Approximate values from a learned model for real and hypothetical materials (not calculations):

With ML-r²SCAN, we obtain for the (001) surface plane of AgS3Yb4 in #19 a surface energy per unit area of 0.78 J/m^2.